Properties predicted by machine learning for real and hypothetical materials (not calculations):

ML-r2SCAN+rVV10 predicts that the (011) surface of In5AsP4 (space group Cmc21) has an ionization energy of 5.35 eV.
ML-DFT (r2SCAN) predicts that Ca2LiO2F (space group R-3m) has a hole mass of 2.62 m_e.
ML-DFT (r2SCAN) predicts that In in Al at 750 K has a free energy of segregation to grain boundaries of -0.50 eV.
ML-DFT (r2SCAN) predicts that TcPb on amorphous Al2O3 (remark: a learned potential made the glass) has a unrelaxed work of separation of 0.24 J/m².